Cmcm TiSi2(010) on P-43m Cu3TaS4(100); ML-r2SCAN+rVV10 (remark: this method failed a lab check); separation work: 1.51 J m-2
BeTiAs$_4$(010) surface (space group Cmcm, orthorhombic); ML-r2SCAN+rVV10; WF: 5.08 eV
CsB$_3$Se$_5$(11$\bar{1}$) surface (space group P2$_1$/m, monoclinic); ML-r2SCAN+rVV10; γ$_{surf}$: 0.24 J m-2
tin (space group R$\bar{3}$m, rhombohedral), dilute Fe impurity; ML-r2SCAN+rVV10; impurity solution energy relative to its pure element: 1.96 eV
Zr in hcp Co at 900 K; ML-r²SCAN; Gibbs energy of GB segregation: -0.87 eV
C$_{12}$H$_{28}$O$_4$P$_2$S$_4$ (space group P$\bar{1}$, triclinic); ML-HSE; estimated bandgap energy: 4.50 eV
CaCdGe$_2$Sb$_4$ (space group I$\bar{4}$, tetragonal), neutral Vac$_{\mathrm{Sb}}$, Sb-rich; ML-r2SCAN+rVV10; energy of formation: 1.05 eV
Nb$_2$O$_5$(110)/K(110) interface; ML-r2SCAN+rVV10 (remark: this method failed a lab check); ideal work of separation (W$_{sep}$): 1.17 J m-2
Y$_3$N (space group R$\bar{3}$, rhombohedral); ML-r2SCAN+rVV10; ΔH$_f$: -0.94 eV atom⁻¹
a-Sn$_{0.7}$Si$_{0.3}$O$_2$/Si heterojunction; ML-r2SCAN with hybrid band edges (remark: a learned potential made the glass; this method failed a lab check); conduction band offset (barrier for electrons): -0.66 eV
Ni$_2$InAlO$_5$ (space group P$\bar{1}$, triclinic), T = 300 K; ML-r2SCAN+U; lattice thermal conductivity κ$_l$ in the absence of isotopic disorder: 13.3 W m⁻¹ K⁻¹
W$_3$Si$_2$O$_{13}$ (space group R$\bar{3}$, rhombohedral); ML-r2SCANh (remark: without LO-TO splitting); highest phonon wavenumber at q = 0 (without LO–TO splitting): 1167 1/cm